niobium cobalt silicide Nb$_8$CoSi$_3$ (space group No. 124), (211)-oriented surface by ML-r²SCAN -> WF 4.12 eV
CuInO2 (space group R-3m) by ML-r²SCAN+U -> m$_e$* 0.44 m₀
Cu$_3$Au (111)/monolayer ZrNCl contact by ML-r²SCAN+rVV10 -> W$_{ad}$ (unrelaxed) 0.35 J/m2
La$_2$Ti$_3$IrGa$_4$ intermetallic (space group No. 115) by ML-r²SCAN -> ħω_p 1.93 eV
cadmium chromate (space group No. 141) by ML-HSE06 with spin-orbit coupling -> predicted energy gap 3.42 eV
Hf3Si2 on CdSe(10-10) by ML-r²SCAN -> interface energy 0.17 J/m2
R$\bar{3}$m GaGeTe (0001)/Pnma Nd$_2$S$_3$ (101) interface by ML-r²SCAN+rVV10 with HSE06 band edges (remark: 4f levels left out) -> band offset VBM(GaGeTe) − VBM(Nd$_2$S$_3$) 0.42 eV
WSi$_{15}$F$_{64}$ (space group No. 215) by ML-HSE06 -> predicted energy gap 3.60 eV
HfZr$_2$Sc$_4$TaOs$_8$ (space group No. 123) by ML-r²SCAN -> intrinsic resistivity at 300 K 3.75 μΩ cm
Cs$_3$VTe$_3$S(121) slab (space group No. 62) by ML-r²SCAN+rVV10 -> ionization potential 4.13 eV
ScNi$_2$Rh intermetallic (space group No. 123) by ML-r²SCAN -> ħω_p 4.78 eV
double-layer NbC$_4$O$_4$F(H$_2$O)$_2$ by ML-r²SCAN+rVV10 (remark: this method failed a lab check) -> interfacial work of separation 0.362 J/m2